Surrogate-model predictions

P-6m2 NbN(10-12) on P-1 Mg2V2O7(001) by surrogate r²SCAN+rVV10 (remark: this method failed a lab check: work of separation) → work of interfacial separation 2.29 J m-2
hexagonal YGa2(10-11) grown on orthorhombic ZrGeTe4(010) by surrogate r²SCAN+rVV10 (remark: this method failed a lab check: work of separation) → work of interfacial separation 0.9 J m-2
Pnma SrNbO3(101) on P63/mmc Ta4AlC3(0001) by surrogate r²SCAN+rVV10 → work of interfacial separation 2.7 J m-2
L12 ThRh3(100) grown on β-Mo2N(100) by surrogate r²SCAN+rVV10 → work of interfacial separation 5.11 J m-2
cubic LaRu2(111) grown on hexagonal Pm(0001) by surrogate r²SCAN+rVV10 → work of interfacial separation 2.41 J m-2
α-Pa(101) grown on rhombohedral Pt2Te3(0001) by surrogate r²SCAN+rVV10 → work of interfacial separation 1.89 J m-2
hexagonal HfB2(0001) grown on paraelectric BaAl2O4(0001) by surrogate r²SCAN+rVV10 (remark: this method failed a lab check: work of separation) → work of interfacial separation 2.64 J m-2
Pmc21 ScAlN2(010) [wurtzite (10-10)] on I4/mmm Ca4Sb2O(001) by surrogate r²SCAN+rVV10 → work of interfacial separation 1.03 J m-2